Surrogate-model predictions

Calculations on Al substituting for Mo paired with a Mn_Mo substitution in 2H-MoS2 with ML-estimated HSE06 yield a binding energy of the complex formed via Al_Mo(-1) + Mn_Mo(+1) → Al_Mo–Mn_Mo(0) of 0.44 eV. Calculations on the Ga_Hf-Ti_Hf pair in hafnon (HfSiO4) with surrogate HSE06 yield a binding energy (positive if they attract) (Ga_Hf(-1) + Ti_Hf(-2) → Ga_Hf–Ti_Hf(-3)) of -0.51 eV. With surrogate r2SCAN, we obtain for S(Co) diffusing via V(Co) in hcp Co a diffusion barrier of 0.81 eV. With ML-HSE06, we obtain for an Y_Si substitution beside magnesium on the silicon site in α-quartz SiO2 (remark: shallow levels aren't counted) a transition level above valence band (-2/-3) of 4.96 eV.